Estimates, from a fitted model

Columns: ML-estimated Debye temperature [kelvin]; ML-estimated thermal conductivity [W m⁻¹ K⁻¹]; ML-estimated heat of formation [eV/atom]; ML-estimated atomic volume [Å^3]; ML-estimated modulus of rigidity [gigapascals]
Au10Co3Sn8, 180 19.5 -0.12 19.1 28.3
NdB2Os2, 320 17.0 -0.44 14.7 74
V0.77B0.23, 630 29.4 -0.46 11.5 132
AlTaV, 370 12.2 -0.24 15.6 91
NiSb3, 240 21.3 -0.17 23 39.8
Ta0.89Hf0.11, 240 32.4 -0.04 18.6 66
ErTi4Al8, 530 21.0 -0.45 17.0 76
Ba5In4Te5, 160 0.89 -1.31 37 17.3
NaSi12Cu3Ru4 (Im-3, No. 204), 490 7.9 -0.33 14.5 81
DyNi2SiN, 410 25.9 -0.90 13.0 84
Hf3MgCN, 390 17.3 -1.07 15.2 109
Ta6Ir16Sn7, 220 7.9 -0.44 16.4 75
SmMgSn, 270 9.3 -0.67 26 37.6
Sm3Tl13Rh4, 160 14.4 -0.32 23 25.6
GdNiSi, 290 9.3 -0.81 17.7 53
Re3Ga, 290 16.6 -0.05 14.6 103